Estimates for ideal, clean interfaces

[estimated r2SCAN+rVV10] orthorhombic SrZnO2(100)/cubic GaN(111)B interface: work of separation = 1.9 J/m²
[estimated r2SCAN+rVV10] cubic SrPd2(110)/orthorhombic CaSnO3(100) interface (remark: this method failed a lab check: work of separation): work of separation = 2 J/m²
[estimated r2SCAN+rVV10] SiO2(100) (rutile structure)–La(111) interface (remark: this method failed a lab check: a work of adhesion's change between two substrates): work of separation = 0.9 J/m²
[estimated r2SCAN+rVV10] cubic ThN(110)/B1 LaBi(100) interface: work of separation = 1.1 J/m²
[estimated r2SCAN+rVV10] cubic SrTl(111)/hexagonal GaN(0001)B interface (remark: this method failed a lab check: work of separation): work of separation = 2.6 J/m²
[estimated r2SCAN+rVV10] tetragonal Mo2N(100)/cubic HoTl(110) interface: work of separation = 2.7 J/m²
[estimated r2SCAN+rVV10] YAlO3(010) (orthorhombic perovskite structure)–CoAl(110) interface (remark: this method failed a lab check: a work of adhesion's change between two substrates): work of separation = 2 J/m²
[estimated r2SCAN+rVV10] CrB-type TaB(001)/TiO2(110) (P42/mnm) interface (remark: this method failed a lab check: work of separation): work of separation = 2 J/m²
[estimated r2SCAN+rVV10] Cu(001) on WSi2(101) (molybdenum disilicide structure) (remark: this method has passed no lab check, and failed one on pairs that react): work of separation = 3.2 J/m²
[estimated r2SCAN+rVV10] C49 ZrSi2(010)/tetragonal Ni2B(211) interface: work of separation = 4 J/m²
[estimated r2SCAN+rVV10] P63/mmc Ti2GaN(0001) on R-3 MgTiO3(0001) (remark: this method failed a lab check: work of separation): work of separation = 3 J/m²
[estimated r2SCAN+rVV10] CsCl-type TiRe(110)/tetragonal SnO2(110) interface (remark: this method failed a lab check: work of separation): work of separation = 3.1 J/m²
[estimated r2SCAN+rVV10] hexagonal MgB2(10-11)/cubic Laves phase NdMg2(110) interface: work of separation = 2.3 J/m²
[estimated r2SCAN+rVV10] cubic ScAl3(110)/CsCl-type HoRh(111) interface: work of separation = 3.5 J/m²
[estimated r2SCAN+rVV10] ZrC(110) (rock salt structure)–Cu(111) interface (remark: this method has passed no lab check, and failed one on pairs that react): work of separation = 3.4 J/m²
[estimated r2SCAN+rVV10] tetragonal BaNb4O6(100)/A15 Nb3Au(100) interface: work of separation = 3.1 J/m²